{"formula": "CrB (010) [Cmcm]/SnO (001) [P4/nmm] stack", "xc": "ML-r²SCAN+rVV10 with HSE06 band edges", "remark": "this method failed a lab check", "n-SBH [eV]": -0.07}
{"formula": "CuAu (001) [P4/mmm]/BiVO4 (010) [Pbcn] stack", "xc": "ML-r²SCAN+rVV10 with HSE06 band edges", "remark": "this method failed a lab check", "n-SBH [eV]": 0.36}
{"formula": "P63/mmc Dy(0001) on R-3m RbErS2(10-14)", "xc": "ML-r²SCAN+rVV10 with HSE06 band edges", "remark": "this method failed a lab check; 4f levels left out", "n-SBH [eV]": 0.26}
{"formula": "Fm-3m Rh(100) on F-43m HgSe(110)", "xc": "ML-r²SCAN+rVV10 with HSE06 band edges", "remark": "this method failed a lab check", "n-SBH [eV]": -0.79}
{"formula": "PtSi (011) [Pnma]/SrAgP (10-10) [P-62m] stack", "xc": "ML-r²SCAN+rVV10 with HSE06 band edges", "remark": "this method failed a lab check", "n-SBH [eV]": 0.06}
{"formula": "Fm-3m Ag(111) on Cmc21 Ge2ON2(100)", "xc": "ML-r²SCAN+rVV10 with HSE06 band edges", "remark": "this method failed a lab check", "n-SBH [eV]": 2.37}
{"formula": "MgAg (111) [Pm-3m]/GeTe (110) [Fm-3m] stack", "xc": "ML-r²SCAN+rVV10 with HSE06 band edges", "remark": "this method failed a lab check", "n-SBH [eV]": 0.26}
{"formula": "NiGe (001) [Pnma]/NaInSe2 (01-12) [R-3m] stack", "xc": "ML-r²SCAN+rVV10 with HSE06 band edges", "remark": "this method failed a lab check", "n-SBH [eV]": 0.19}